Machine-learning estimates, not calculations

Mo<sub>3</sub>Ge(100) [Pm-3n] on top of BaHI(001) [P4/nmm]; estimated r²SCAN+rVV10 (remark: this method failed a lab check: work of separation); work of separation 0.8 J/m2
BaTiO<sub>3</sub>(110) [P4mm] on top of LaGaO<sub>3</sub>(001) [Pnma]; estimated r²SCAN+rVV10; work of separation 3 J/m2